Estimates for ideal, clean interfaces

| formula | method | remark | work of separation [J/m²] |
|---|---|---|---|
| rhombohedral HgIn (101̄4) grown on rhombohedral Sb (0001) | surrogate r²SCAN+rVV10 | - | 0.61 |
| Pm-3m FeNi3(111) on Pm-3m VTc(111) | surrogate r²SCAN+rVV10 | - | 4.63 |
| cubic HoTl (110) grown on yellow TlI (001) | surrogate r²SCAN+rVV10 | this method failed a lab check: work of separation | 0.88 |
| cubic Cs₂TeCl₆ (100) grown on monoclinic AlNbO₄ (201̄) | surrogate r²SCAN+rVV10 | - | 0.21 |
| Sn (100)/NbB (111) interface | surrogate r²SCAN+rVV10 | this method has passed no lab check, and failed one on pairs that react | 2.38 |
| CuZn (110)/CaCO₃ (101̄4) interface | surrogate r²SCAN+rVV10 | this method failed a lab check: a work of adhesion's change between two substrates | 0.57 |
| I4/mmm Rb2CaH4(001) on P4/nmm PrOCl(001) | surrogate r²SCAN+rVV10 | - | 0.17 |
| A15 W (110) grown on tetragonal InGaAs₂ (100) [zincblende (110)] | surrogate r²SCAN+rVV10 | this method failed a lab check: work of separation | 2.89 |
| monoclinic TiO (201̄) grown on cubic SrCl₂ (111) | surrogate r²SCAN+rVV10 | this method failed a lab check: work of separation | 0.43 |
| rhombohedral MoB₂ (101̄4) grown on rhombohedral KErS₂ (101̄4) | surrogate r²SCAN+rVV10 | this method failed a lab check: work of separation | 1.11 |
| cubic ScSb (100) grown on tetragonal Sn (100) | surrogate r²SCAN+rVV10 | - | 0.79 |
| Pd(111) on TaN(110) (rock salt structure) | surrogate r²SCAN+rVV10 | this method has passed no lab check, and failed one on pairs that react | 4.37 |
| face-centered cubic Pb (110) grown on hexagonal close-packed Os (0001) | surrogate r²SCAN+rVV10 | - | 2.5 |
| FeB-type TiB (210) grown on CaCu5-type YCo₅ (112̄1) | surrogate r²SCAN+rVV10 | - | 4.45 |
| cubic YH₂ (111) grown on 413 MAX phase AlTi₄N₃ (0001) | surrogate r²SCAN+rVV10 | - | 2.41 |
| bct In (001) grown on hexagonal Nb₅N₆ (101̄0) | surrogate r²SCAN+rVV10 | - | 2.12 |